{"compound": "Ni₃CoO₆", "space_group": "R3", "method": "ML-r2SCAN", "electron-phonon resistivity at 300 K [μΩ·cm]": 32.7}
{"compound": "LaYSi₄", "space_group": "Cmcm", "method": "ML-PBEsol", "electron-phonon resistivity at 300 K [μΩ·cm]": 31.1}
{"compound": "MnFeAl", "space_group": "P4/nmm", "method": "ML-PBEsol", "electron-phonon resistivity at 300 K [μΩ·cm]": 43.0}
{"compound": "VMoGaC", "space_group": "P1", "method": "ML-r2SCAN", "electron-phonon resistivity at 300 K [μΩ·cm]": 44.0}
{"compound": "Li₂Ni₅Hg₅", "space_group": "C2/m", "method": "ML-r2SCAN", "electron-phonon resistivity at 300 K [μΩ·cm]": 17.7}
{"compound": "BaMgRuP", "space_group": "P4/nmm", "method": "ML-PBEsol", "electron-phonon resistivity at 300 K [μΩ·cm]": 27.2}
{"compound": "MgPt₂", "space_group": "P6₃/mmc", "method": "ML-PBEsol", "electron-phonon resistivity at 300 K [μΩ·cm]": 22.6}
{"compound": "Zr₁₀Ga₆Pm", "space_group": "P3̄1m", "method": "ML-r2SCAN", "electron-phonon resistivity at 300 K [μΩ·cm]": 126}
{"compound": "Y2MgRuC", "space_group": "P4/mmm", "method": "ML-r2SCAN", "electron-phonon resistivity at 300 K [μΩ·cm]": 23.1}
{"compound": "Zr₂MoCN₂", "space_group": "Amm2", "method": "ML-r2SCAN", "electron-phonon resistivity at 300 K [μΩ·cm]": 36.7}
{"compound": "Y₂AlSi₂", "space_group": "Immm", "method": "ML-r2SCAN", "electron-phonon resistivity at 300 K [μΩ·cm]": 25.6}
{"compound": "ScCuGe", "space_group": "F-43m", "method": "ML-PBEsol", "electron-phonon resistivity at 300 K [μΩ·cm]": 42.7}
{"compound": "NaNi4As12", "space_group": "Im-3", "method": "ML-PBEsol", "electron-phonon resistivity at 300 K [μΩ·cm]": 60}
{"compound": "ScGa₂Pt", "space_group": "Fm3̄m", "method": "ML-r2SCAN", "electron-phonon resistivity at 300 K [μΩ·cm]": 22.1}
{"compound": "Ni₈Ge", "space_group": "I4/mmm", "method": "ML-PBEsol", "electron-phonon resistivity at 300 K [μΩ·cm]": 4.9}
{"compound": "YPdSb₂", "space_group": "Cmcm", "method": "ML-r2SCAN", "electron-phonon resistivity at 300 K [μΩ·cm]": 41.5}
{"compound": "YPtP", "space_group": "P2/m", "method": "ML-PBEsol with spin–orbit coupling", "electron-phonon resistivity at 300 K [μΩ·cm]": 42.3}
{"compound": "CrRh", "space_group": "Pmma", "method": "ML-PBEsol with spin–orbit coupling", "electron-phonon resistivity at 300 K [μΩ·cm]": 33.4}
{"compound": "LaInGaSn", "space_group": "Pmmm", "method": "ML-PBEsol", "electron-phonon resistivity at 300 K [μΩ·cm]": 19.6}
{"compound": "PdIn2", "space_group": "Fm-3m", "method": "ML-PBEsol with spin–orbit coupling", "electron-phonon resistivity at 300 K [μΩ·cm]": 6.4}
{"compound": "Mg₃Pd", "space_group": "P6₃cm", "method": "ML-r2SCAN", "electron-phonon resistivity at 300 K [μΩ·cm]": 11.8}
{"compound": "Mn₂Ge", "space_group": "P6̄2m", "method": "ML-PBEsol", "electron-phonon resistivity at 300 K [μΩ·cm]": 42.1}
{"compound": "ZrVP", "space_group": "P4/nmm", "method": "ML-r2SCAN", "electron-phonon resistivity at 300 K [μΩ·cm]": 22.1}
{"compound": "Ti₁₅MnC₁₃", "space_group": "R3m", "method": "ML-r2SCAN", "electron-phonon resistivity at 300 K [μΩ·cm]": 56}
{"compound": "TmBiAl", "space_group": "P6̄2m", "method": "ML-r2SCAN", "electron-phonon resistivity at 300 K [μΩ·cm]": 57}
{"compound": "La6Y2Cu2Ir3Pd2", "space_group": "F-43m", "method": "ML-r2SCAN", "electron-phonon resistivity at 300 K [μΩ·cm]": 104}
{"compound": "Y₄PdGa₁₂", "space_group": "Im3̄m", "method": "ML-r2SCAN", "electron-phonon resistivity at 300 K [μΩ·cm]": 26.2}
{"compound": "Nb₂MnSi", "space_group": "Fm3̄m", "method": "ML-PBEsol", "electron-phonon resistivity at 300 K [μΩ·cm]": 52}
{"compound": "GeSbTe", "space_group": "C2/m", "method": "ML-PBEsol with spin–orbit coupling", "electron-phonon resistivity at 300 K [μΩ·cm]": 56}
{"compound": "Ti₈MoBi₂", "space_group": "C2/m", "method": "ML-r2SCAN", "electron-phonon resistivity at 300 K [μΩ·cm]": 208}
{"compound": "Sc₂S", "space_group": "R3̄m", "method": "ML-r2SCAN", "electron-phonon resistivity at 300 K [μΩ·cm]": 55}
{"compound": "ordered TiSi₄.₅Sn₁.₅", "space_group": "P2/m", "method": "ML-r2SCAN", "electron-phonon resistivity at 300 K [μΩ·cm]": 41.5}